Machine-learning estimates, not calculations

## beta-Ga$_2$O$_3$ (C2/m, No. 12), nearest-neighbor Ti$_{\mathrm{Ga}}$–Li$_{\mathrm{i}}$ pair
ML-hybrid DFT (HSE06) results
remark: shallow levels aren't counted
transition level below conduction band (+2/+1): 1.07 eV

## alpha-Al$_2$O$_3$ (R$\bar{3}$c, No. 167), nearest-neighbor B$_{\mathrm{Al}}$–V$_{\mathrm{Al}}$ pair
ML-hybrid DFT (HSE06) results
remark: shallow levels aren't counted
transition level above valence band (+3/+2): 0.17 eV

## HfO2 (Pca21), Si migration by the vacancy mechanism, polar orthorhombic, on O's site, paired with a vacancy of O, charge 0
estimated hybrid DFT (HSE06) results
migration barrier: 2.22 eV

## monoclinic ordered Hf$_{0.5}$Zr$_{0.5}$O$_2$ (Pc, No. 7), nearest-neighbor V$_{\mathrm{Hf}}$–O$_{\mathrm{i}}$ pair, long-range-ordered alloy
surrogate hybrid DFT (HSE06) results
remark: shallow levels aren't counted
transition level above valence band (0/-1): 1.83 eV

## cubic InP (F$\bar{4}$3m, No. 216), nearest-neighbor Ba$_{\mathrm{In}}$–Ga$_{\mathrm{P}}$ pair
ML-estimated hybrid DFT (HSE06) results
binding energy (positive if they attract) (Ba_In(-1) + Ga_P(+1) → Ba_In–Ga_P(0)): 0.75 eV

## 3C-SiC (F$\bar{4}$3m, No. 216), nearest-neighbor Au$_{\mathrm{Si}}$–In$_{\mathrm{C}}$ pair
ML-hybrid DFT (HSE06) results
binding energy (positive if they attract) (Au_Si(0) + In_C(+1) → Au_Si–In_C(+1)): 2.37 eV

## monoclinic ZrO2 (P21/c), Ti on Zr's site next to interstitial Mn
ML-hybrid DFT (HSE06) results
binding energy (positive if they attract) (Ti_Zr(-1) + Mn_i(0) → Ti_Zr–Mn_i(-1)): 0.5 eV

## wurtzite GaN (P63mc), S on N's site next to interstitial C
surrogate hybrid DFT (HSE06) results
remark: shallow levels aren't counted
transition level below conduction band (+1/0): 0.96 eV

## Si-I, nearest-neighbor Pd$_{\mathrm{Si}}$–Pd$_{\mathrm{Si}}$ pair
ML-hybrid DFT (HSE06) results
binding energy (positive if they attract) (Fermi level at mid-gap): 1.27 eV

## cubic BN (F$\bar{4}$3m, No. 216), nearest-neighbor Mg$_{\mathrm{B}}$–Mo$_{\mathrm{B}}$ pair
estimated hybrid DFT (HSE06) results
binding energy (positive if they attract) (Mg_B(-1) + Mo_B(-1) → Mg_B–Mo_B(-2)): -0.09 eV